Predictions of a model fitted to DFT for real and hypothetical materials

We ran ML-r2SCAN meta-GGA on a-Al-Si-Ti-O-N (cation ratio Al:Si:Ti = 58:28:14, N/(N+O) = 0.34) (remark: a learned potential made the glass) and found that its formation energy per atom is -2.38 eV per atom.